1. K3AgTe2 [R-3c]: ML-r²SCAN+rVV10 hole effective mass along the c axis 3 m0
2. Ba2Ge3Sb6 [Pnma]: ML-r²SCAN+rVV10 hole effective mass along the c axis 0.7 m0
3. W$_3$HfS$_6$ [P6$_3$22]: ML-r²SCAN hole effective mass along the c axis 0.6 m0
4. Cs$_3$Rb$_3$AlGaP$_4$ [P2$_1$]: ML-r²SCAN+rVV10 hole effective mass along the c axis 2.5 m0
5. Ca$_3$U$_4$Mo$_2$O$_{21}$ [Pm]: ML-r²SCAN hole effective mass along the c axis 6 m0
6. KCdYBr6 [P-31c]: ML-r²SCAN+rVV10 hole effective mass along the c axis 10 m0
7. Cu$_3$AuO$_2$ [R-3m]: ML-r²SCAN+U hole effective mass along the c axis 1.8 m0
8. KCrO(AsO$_4$) [C2/c]: ML-r²SCAN+U hole effective mass along the c axis 0.5 m0
9. Ba$_4$La$_2$Fe$_2$O$_{11}$ [Pmc2$_1$]: ML-r²SCAN+U hole effective mass along the c axis 7 m0
10. CsTlPaCl$_6$ [P312]: ML-r²SCAN+rVV10 hole effective mass along the c axis 45 m0
11. Ba5Nb2O10 [Cmc21]: ML-r²SCAN hole effective mass along the c axis 14 m0
12. CsVCl5 [C2/c]: ML-r²SCAN+U hole effective mass along the c axis 6 m0
13. Cr$_3$(PO$_4$)$_2$ [P2$_1$/c]: ML-r²SCAN+U hole effective mass along the c axis 12 m0
14. Cu$_2$IrRuF$_{12}$ [R-3]: ML-r²SCAN+U hole effective mass along the c axis 5 m0
15. Na$_3$Sr$_3$AlAs$_4$ [P6$_3$mc]: ML-r²SCAN+rVV10 hole effective mass along the c axis 0.23 m0
16. ordered Y$_2$Se$_{2.5}$S$_{0.5}$ [C2/m]: ML-r²SCAN+rVV10 hole effective mass along the c axis 0.7 m0
17. Zr$_{12}$H$_{16}$N$_6$O$_{20}$Zn [P-1]: ML-r²SCAN+rVV10 hole effective mass along the c axis 5 m0
18. BaGeSe$_2$ [Pmc2$_1$]: ML-r²SCAN+rVV10 hole effective mass along the c axis 1.2 m0
19. Ti$_2$SnO$_5$ [Pbca]: ML-r²SCAN hole effective mass along the c axis 2.1 m0
20. Tl2KCuF6 [I4/mmm]: ML-r²SCAN+U hole effective mass along the c axis 2.9 m0
21. Ba$_2$Co(SO$_3$)$_2$Cl$_2$ [Pnnm]: ML-r²SCAN+U hole effective mass along the c axis 8 m0
22. Cs$_6$Rb$_2$Pu$_9$TlO$_{36}$ [R-3m]: ML-r²SCAN hole effective mass along the c axis 7 m0
23. MoSeO [P6$_3$mc]: ML-r²SCAN+rVV10 hole effective mass along the c axis 1.2 m0
24. NaTmTe$_2$ [R-3m]: ML-r²SCAN+rVV10 hole effective mass along the c axis 1.9 m0
25. LaErS$_3$ [C2/m]: ML-r²SCAN+rVV10 hole effective mass along the c axis 0.6 m0
26. Cs$_3$Ca$_2$BaCl$_9$ [P-3m1]: ML-r²SCAN+rVV10 hole effective mass along the c axis 4 m0
27. In5Se5Br [Pmn21]: ML-r²SCAN+rVV10 hole effective mass along the c axis 0.7 m0
28. RbCSeS$_2$ [Immm]: ML-r²SCAN+rVV10 hole effective mass along the c axis 3 m0
29. LuSiSe$_3$ [Pnma]: ML-r²SCAN+rVV10 hole effective mass along the c axis 4 m0
30. BaAgAs [I4$_1$md]: ML-r²SCAN+rVV10 hole effective mass along the c axis 0.7 m0
31. Mg2CdPt3F18 [R-3]: ML-r²SCAN+U hole effective mass along the c axis 7 m0
32. SrYAl$_3$O$_7$ [P2$_1$]: ML-r²SCAN hole effective mass along the c axis 5 m0